Surrogate-model predictions

| crystal | method | remark | result |
|---|---|---|---|
| CuZn (110)/NbSi2 (0001) interface | ML-predicted r²SCAN+rVV10 | this method has passed no lab check, and failed one on pairs that react | interface separation energy 3.15 J m⁻² |
| film of DyH2 (111) [Fm-3m] on C (100) [Fd-3m] | ML-predicted r²SCAN+rVV10 | this method failed a lab check: work of separation | work of separation per unit area 3.77 J m⁻² |
| film of YAg (110) [Pm-3m] on Bi2GeO5 (100) [Cmc2_1] | ML-predicted r²SCAN+rVV10 | this method failed a lab check: work of separation | work of separation per unit area 2.64 J m⁻² |
| film of Ti3AlC2 (0001) [P6_3/mmc] on CaSO4 (001) [Cmcm] | ML-predicted r²SCAN+rVV10 | this method failed a lab check: work of separation | work of separation per unit area 0.92 J m⁻² |
| film of SrHg (110) [Pm-3m] on Mo2N (001) [I4_1/amd] | ML-predicted r²SCAN+rVV10 | - | work of separation per unit area 1.85 J m⁻² |
| W (110)/Mo2B (101) interface | ML-predicted r²SCAN+rVV10 | this method has passed no lab check, and failed one on pairs that react | interface separation energy 5.31 J m⁻² |
| Pm-3m Ti3InN(100) on P4/nmm LaCuOSe(100) | ML-predicted r²SCAN+rVV10 | this method failed a lab check: work of separation | work of separation per unit area 1.87 J m⁻² |
| film of ZnGa2Se4 (001) [I-4] on CaGeN2 (001) [I-42d] | ML-predicted r²SCAN+rVV10 | - | work of separation per unit area 1.66 J m⁻² |
| film of ZnTe (110) [F-43m] on KPrO2 (10-14) [R-3m] | ML-predicted r²SCAN+rVV10 | - | work of separation per unit area 0.44 J m⁻² |
| P6/mmm NbAu2(10-11) on P-3m1 PtSe2(0001) | ML-predicted r²SCAN+rVV10 | - | work of separation per unit area 1.17 J m⁻² |
| film of Rb2HgO2 (110) [I4/mmm] on Au2O3 (010) [Fdd2] | ML-predicted r²SCAN+rVV10 | - | work of separation per unit area 1.87 J m⁻² |
| film of YMg (100) [Pm-3m] on NiSi (111) [Pnma] | ML-predicted r²SCAN+rVV10 | - | work of separation per unit area 3.36 J m⁻² |
| Mo(110) on Hf-ended HfB2(0001) (aluminium diboride structure) | ML-predicted r²SCAN+rVV10 | this method has passed no lab check, and failed one on pairs that react | interface separation energy 5.03 J m⁻² |
| film of Ru (10-10) [P6_3/mmc] on ErMg (100) [Pm-3m] | ML-predicted r²SCAN+rVV10 | - | work of separation per unit area 4.06 J m⁻² |
| film of RuO2 (101) [P4_2/mnm] on BaS3 (100) [P-42_1m] | ML-predicted r²SCAN+rVV10 | this method failed a lab check: work of separation | work of separation per unit area 0.74 J m⁻² |
| film of SrAg5 (0001) [P6/mmm] on Ti2O3 (01-12) [R-3c] | ML-predicted r²SCAN+rVV10 | - | work of separation per unit area 1.36 J m⁻² |